Surrogate-model predictions

When ThN (100) on an InAs (110) substrate is calculated with ML-r2SCAN+rVV10 (remark: this method failed a lab check: work of separation), the work of separation is 1.52 J/m². We ran ML-r2SCAN+rVV10 on YbHg (110) on a UO2F2 (0001) substrate (remark: this method failed a lab check: work of separation) and found that its work of separation is 1.94 J/m². When ScPd3 (110) on a trigonal Si3N4 (10-10) substrate is calculated with ML-r2SCAN+rVV10 (remark: this method failed a lab check: work of separation), the work of separation is 3.12 J/m². When Cmcm ZrSi2(010) on P-421c Pd4S(001) is calculated with ML-r2SCAN+rVV10, the work of separation is 4.85 J/m².